Estimates for ideal, clean interfaces

According to estimated r2SCAN+rVV10, a film of Os (10-11) on ScSb (100) has a work of separation per unit area of 2.9 J/m^2.
At the estimated r2SCAN+rVV10 level, Pm-3m NbRh3(100) on C2/c LiTa3O8(110) (remark: this method failed a lab check: work of separation) shows a work of separation per unit area of 1.18 J/m^2.
According to estimated r2SCAN+rVV10, Fm-3m Al(100) on F-43m AlP(110) (remark: this method failed a lab check: work of separation) has a work of separation per unit area of 1.16 J/m^2.
At the estimated r2SCAN+rVV10 level, Cmcm Pd3S(001) on F-43m BeSe(110) (remark: this method failed a lab check: work of separation) shows a work of separation per unit area of 0.99 J/m^2.